Properties predicted by machine learning for possibly hypothetical materials (not simulated directly).

Formula & Symmetry & System & Theory & Remark & Result \\
\hline
SrNiRhSi$_2$ & #119 & - & ML-r²SCAN & - & ΔE$_f$ -0.72 eV atom⁻¹ \\
amorphous SiO$_2$–HfO$_2$ dielectric stack incorporating a layer of Nb–Y–O with cation fractions of 50% Nb and 50% Y & - & - & ML-r²SCAN & a learned potential made the glass; this method failed a lab check; the HfO2 is largely crystalline & V$_t$ shift -0.198 V \\
Gd$_2$Ti$_2$O$_7$(100)/Ir(100) junction & - & - & ML-r2SCAN+rVV10 & this method failed a lab check & work per unit area to separate the interface into two free surfaces 1.65 J m⁻² \\
Co2FeRh & Fm-3m & - & ML-r²SCAN & - & ΔE$_f$ -0.08 eV atom⁻¹ \\
SbPTeSe$_3$ & #12 & - & ML-r2SCAN+rVV10 & without LO-TO splitting & top zone-centre optical mode 460 cm⁻¹ \\
β-calcium tetraborate & - & N substitutional on O, in the growth that favours it most & ML-r2SCAN with HSE06 band edges & further charges may be stable & defect formation energy at mid-gap 0.40 eV \\
GeSi$_4$H$_2$ & #164 & temperature: 300 & ML-r²SCAN & - & lattice contribution to the thermal conductivity at 300 K (directional average, single isotope per element, r2SCAN + BTE) 24.4 W m-1 K-1 \\
Al$_{0.625}$Ga$_{0.375}$P/AlP interface (substrate: GaAs$_{0.125}$P$_{0.875}$(001)) & - & - & ML-HSE06 with spin–orbit coupling & this method failed a lab check & conduction band discontinuity ΔE$_c$ (positive if higher in AlP) -0.23 eV \\
amorphous Sn72S21Zn7 oxide & - & - & ML-r2SCAN+rVV10 & a learned potential made the glass & Young modulus 95 GPa \\
SrSi(PO$_4$)$_2$ & #12 & - & ML-r²SCAN & - & hole effective mass 2.03 m_0 \\
Mg$_7$GeN$_6$ & #60 & - & ML-r²SCAN & - & estimated E$_{gap}$ 2.34 eV \\
Ti3BeSn2O11 & C2/c & Ir on Sn's site & ML-r2SCAN with HSE06 band edges & further charges may be stable & (+/0) donor level above the valence band 2.02 eV \\
C$_{11}$K$_7$ClN$_4$O & #2 & - & ML-r2SCAN+rVV10 & - & electron effective mass m* 3.2 m_0 \\
SrF$_2$(110)/Ta(110) junction & - & - & ML-r2SCAN+rVV10 & this method failed a lab check & work per unit area to separate the interface into two free surfaces 1.06 J m⁻² \\
In$_{0.4375}$Al$_{0.5625}$As$_{0.75}$Sb$_{0.25}$/In$_{0.6875}$Al$_{0.3125}$As interface (substrate: InP(001)) & - & - & ML-HSE06 with spin–orbit coupling & this method failed a lab check & conduction band discontinuity ΔE$_c$ (positive if higher in In$_{0.6875}$Al$_{0.3125}$As) -0.40 eV \\
TiPd$_5$Sn(111) surface & #123 & - & ML-r²SCAN & - & adsorption energy E$_{ads}$ of H at the r2SCAN level -0.70 eV \\
1L h-BN contacted by HfSiS & - & - & ML-r2SCAN+rVV10 with HSE06 band edges & this method failed a lab check & n-type Schottky barrier height 3.63 eV \\
RhZnIn2 & P42/mnm & - & ML-r²SCAN & - & shear modulus μ 47.9 GPa \\
amorphous Ge$_6$Si$_9$B$_4$Se$_{81}$ & - & - & ML-r2SCAN+rVV10 & a learned potential made the glass & density 3.88 g/cm^3 \\
KLaZr$_2$Te$_2$O$_{12}$ & #7 & - & ML-r²SCAN & - & ΔE$_f$ -2.49 eV atom⁻¹ \\
CaMg$_2$As$_2$(0001)/LaCuOSe(101) junction & - & - & ML-r2SCAN+rVV10 & this method failed a lab check & work per unit area to separate the interface into two free surfaces 1.03 J m⁻² \\
Fm-3m TiN(100) on Fd-3m ZnAl2S4(100) & - & - & ML-r2SCAN+rVV10 with HSE06 band edges & this method failed a lab check & n-type Schottky barrier height 0.72 eV \\
MgHg$_3$S$_4$ & #215 & Y substitutional on Hg & ML-DD-RSH-CAM & further charges may be stable & (+/0) donor level above the valence band 1.74 eV \\
Co$_3$NiP$_4$ & #6 & - & ML-r2SCAN, quasi-harmonic to first order & - & r2SCAN-calculated average linear thermal expansivity at T = 300 K 9.7 10⁻⁶/K \\
TlCuAsO$_4$ & #1 & - & ML-r²SCAN & without LO-TO splitting & top zone-centre optical mode 864 cm⁻¹ \\
Sr$_{0.5}$Ca$_{0.5}$Zr$_{0.75}$Hf$_{0.25}$O$_3$/KTa$_{0.5}$Nb$_{0.5}$O$_3$ interface (substrate: SrTiO$_3$(001)) & - & - & an ML model of a dielectric-dependent hybrid with spin–orbit coupling & this method failed a lab check & conduction band discontinuity ΔE$_c$ (positive if higher in KTa$_{0.5}$Nb$_{0.5}$O$_3$) -2.53 eV \\
Ge$_{31}$As$_{12}$(31-42) surface & #155 & - & ML-r²SCAN & - & specific surface energy 0.85 J m⁻² \\
CaCl2·2H2O & C2/m & - & ML-r2SCAN+rVV10 & - & electron effective mass m* 0.46 m_0 \\
amorphous 39In$_2$O$_3$-52.9ZnO-8.1Ga$_2$O$_3$ (mol%) & - & - & ML-r2SCAN+rVV10 & a learned potential made the glass & Young modulus 104 GPa \\
Nd$_2$CoMnO$_6$ & #148 & neutral Co monovacancy, Co-rich & ML-r2SCAN+U & - & formation enthalpy 3.51 eV \\
β-In$_{0.25}$Ga$_{1.75}$O$_3$/β-Al$_{1.25}$In$_{0.25}$Ga$_{0.5}$O$_3$ interface (substrate: β-Al$_{0.75}$In$_{0.5}$Ga$_{0.75}$O$_3$(010)) & - & - & an ML model of a dielectric-dependent hybrid with spin–orbit coupling & this method failed a lab check & conduction band discontinuity ΔE$_c$ (positive if higher in β-Al$_{1.25}$In$_{0.25}$Ga$_{0.5}$O$_3$) 0.92 eV \\
YNi3Zn2 & Imma & - & ML-r²SCAN & - & estimated E$_{gap}$ 0.00 eV \\